Properties predicted by machine learning for possibly hypothetical materials (not simulated directly).

orthorhombic KAuO2(001) grown on GeO2(10-11) [P3_221], coincidence cell 3 was studied in ML-r²SCAN+rVV10 with HSE06 band edges, where its band offset VBM(KAuO2) − VBM(GeO2) equals 4.39 eV.